amorphous 49.6GeO2·23.3B2O3·20.3Al2O3·6.8P2O5; ML-r²SCAN+rVV10 (remark: a learned potential made the glass); formation energy per atom: -2.37 eV atom⁻¹
amorphous Al57La43 oxynitride with 32% N; ML-r2SCAN (remark: a learned potential made the glass); DC dielectric constant: 17.9
La2NF (No. 141); ML-PBEsol; formation energy from the elements: -2.11 eV atom⁻¹
SrYBS4 (No. 11), (001)-oriented surface, from the bulk band edges; ML-r2SCAN; E_vac − E_VBM: 3.33 eV
Ag2HgGeS4 (No. 31), V_Ag×, Ag-rich; ML-r2SCAN; defect formation energy: 0.73 eV
PbBi2Te4 (No. 166), (0001)-oriented surface, from the bulk band edges; ML-r2SCAN; E_vac − E_VBM: 5.22 eV
SnSb4As3 (Pm); ML-r2SCAN; predicted bandgap energy: 0.00 eV
trigonal Si3N4(10-10) with a PrHg(100) overlayer; ML-r²SCAN+rVV10 (remark: this method failed a lab check); ideal work of separation: 3.34 J/m²
Sr2YHfAs4 (P2/m), (21-1) surface; ML-RPBE; N adsorption energy (RPBE): 0.45 eV
La2NiIrZn4 (No. 38); ML-r2SCAN; B0: 82 GPa
Pr3Ho3CrCoO12 (No. 148); ML-r2SCAN (remark: without LO-TO splitting); maximum zone-center phonon frequency (no LO-TO splitting): 671 cm⁻¹
SrSnO3/NaSbO3 interface (substrate: Sr0.5Pb0.5ZrO3(001)); an ML model of a dielectric-dependent hybrid + spin-orbit coupling (remark: this method failed a lab check); conduction band discontinuity ΔEc (positive if higher in NaSbO3): -1.48 eV
BaAg2GeTeS3 (No. 8); ML-r2SCAN; formation energy from the elements: -0.83 eV atom⁻¹
Sn5Nb3O12F (No. 176); ML-r2SCAN; conduction-band effective mass: 2.8 m₀
GaTaO4 (No. 33); ML-r2SCAN; predicted bandgap energy: 3.93 eV
RbSrIrH6 (No. 216), (110)-oriented surface, from the bulk band edges; ML-HSE06; E_vac − E_VBM: 5.94 eV